Estimated by a model fitted to DFT

Formula	Functional	Remark	Work of separation per unit area [J m⁻²]
V8N(100) on SrTiO3(100)	surrogate r²SCAN+rVV10	this method failed a lab check: work of separation	2.94
WC(10-10) on As2Te3(201)	surrogate r²SCAN+rVV10	this method failed a lab check: work of separation	0.73